Machine-learning estimates, not calculations

estimated HSE06 predicts that hydrogen at an interstitial site paired with a scandium-for-carbon substitution in 4H-SiC has an Eb (positive if bound) for (Sc_C–H_i)[+2] from Sc_C[+1] + H_i[+1] of 1.09 eV.
ML-r2SCAN gives Re migration by the vacancy mechanism in AlAs (F-43m) (zinc-blende, on Al's site, paired with a vacancy of Al, charge -4) a migration barrier of 2.19 eV.
ML-estimated HSE06 predicts that a hafnium self-interstitial paired with the oxygen vacancy in monoclinic HfO2 has an Eb (positive if bound) for neutral pair from neutral constituents of 2.12 eV.
ML-predicted r2SCAN predicts that interstitial titanium (Ti_i) diffusion in hexagonal AlN (P63mc) (wurtzite, neutral) has a migration barrier of 2.1 eV.
surrogate HSE06 gives a barium-for-gallium substitution paired with a barium-for-gallium substitution in wurtzite GaN an Eb (positive if bound) for Fermi level in the middle of the gap of 0.02 eV.
ML-HSE06 predicts that a zirconium-for-silicon substitution paired with a phosphorus-for-silicon substitution in beta-Si3N4 (remark: shallow levels aren't counted) has an E(-3/-2) - E_VBM of 5 eV.
estimated r2SCAN predicts that Hf migration by the interstitial mechanism in WSe2 (P63/mmc) (bulk 2H, charge +2) has a migration barrier of 1.74 eV.
surrogate HSE06 predicts that a phosphorus-for-silicon substitution paired with an iron-for-hafnium substitution in hafnon (HfSiO4) (remark: shallow levels aren't counted) has an E(-5/-3) - E_VBM of 7.04 eV.
ML-HSE06 gives a rhenium-for-silicon substitution paired with a gallium-for-silicon substitution in alpha-quartz SiO2 (P3221) (remark: shallow levels aren't counted) an E(-2/-1) - E_VBM of 7.21 eV.
ML-HSE06 gives Zr on La's site next to interstitial H in rhombohedral LaAlO3 (R-3c) an Eb (positive if bound) for Fermi level at the conduction band minimum of 0.4 eV.
ML-predicted HSE06 predicts that beryllium at an interstitial site paired with a fluorine-for-oxygen substitution in cubic Sc2O3 has an Eb (positive if bound) for neutral pair from neutral constituents of 0.51 eV.
estimated HSE06 predicts that a sulfur-for-germanium substitution paired with a phosphorus-for-germanium substitution in zinc-blende SiGe (F-43m) (alloy with ordered site occupancy) has an Eb (positive if bound) for neutral pair from neutral constituents of 0.46 eV.
ML-estimated HSE06 gives a lithium-for-aluminum substitution paired with a lithium-for-aluminum substitution in α-Al2O3 an Eb (positive if bound) for (Li_Al–Li_Al)[-4] from Li_Al[-2] + Li_Al[-2] of -1.89 eV.
ML-predicted HSE06 gives interstitial chromium (Cr_i) diffusion in tetragonal SnO2 (P42/mnm) (rutile, +2 charge state) a migration barrier of 1.07 eV.
surrogate HSE06 gives Al on In's site next to Se on O's site in bixbyite In2O3 (Ia-3) an Eb (positive if bound) for Fermi level at the host's own trapped hole's level of 0.86 eV.
surrogate r2SCAN predicts that diffusion of germanium-site oxygen via germanium vacancies in cubic Ge (Fd-3m) (diamond-cubic, -2 charge state) has a migration barrier of 1.21 eV.